Estimated by a model fitted to DFT

* bcc W(111) on trigonal BaMg₂As₂(0001): estimated r²SCAN+rVV10 (remark: this method failed a lab check: work of separation) ideal work of separation 2.82 J/m^2
* WC-type ZrTe(11-20) on cubic Ir(100): estimated r²SCAN+rVV10 ideal work of separation 3.7 J/m^2
* perovskite NdScO₃(001) on tetragonal CuGaS₂(101): estimated r²SCAN+rVV10 ideal work of separation 1.17 J/m^2
* PuBr3-type DyCl₃(021) on rhombohedral MgPdF₆(01-12): estimated r²SCAN+rVV10 ideal work of separation 0.25 J/m^2